Machine-learning estimates, not calculations

When α-Ta(100) deposited on monoclinic Ni<sub>3</sub>Sn<sub>4</sub>(100) is calculated with surrogate r2SCAN+rVV10, the work of separation W<sub>sep</sub> is 4.1 J m⁻².